Formula	Space group	System	Theory	Remark	Result
Ru3Au in contact with HfSiO4, with 4.5 O/nm² at the interface	-	-	ML-DFT-r2SCAN	a learned potential made the glass; this method failed a lab check	gate electrode EWF 5.59 eV
rhombohedral BaAl2SbAs	R3m	-	ML-r2SCAN+rVV10	-	hole eff. mass 0.35 m0
junction between β-Al1.25In0.25Ga0.5O3 and β-Ga1.25Al0.75O3 (substrate: β-Al0.75In0.25GaO3(001))	-	-	an ML model of a dielectric-dependent hybrid with spin–orbit coupling	this method failed a lab check	conduction band discontinuity ΔEc (positive if higher in β-Al0.75Ga1.25O3) -0.03 eV
melt-quenched amorphous (ZnO)0.91(HfO2)0.09	-	-	ML-DFT-r2SCAN	a learned potential made the glass	static k value 13.4
melt-quenched amorphous Ag18Sb41Se41 (at.%)	-	-	ML-r2SCAN+rVV10	a learned potential made the glass	density 6.15 g/cm3
Cr(110) bonded to Ta2C(01−12)	-	-	ML-r2SCAN+rVV10	this method failed a lab check	interface separation energy 3.74 J m-2
orthorhombic YZr3P2(111)	Amm2	-	ML-DFT-r2SCAN	-	surface energy per unit area 1.67 J m-2
Mg4Se3S	Pmn21	Cl on S's site	ML-DFT-HSE06	further charges may be stable	(1+/0) CTL above the VBM 3.67 eV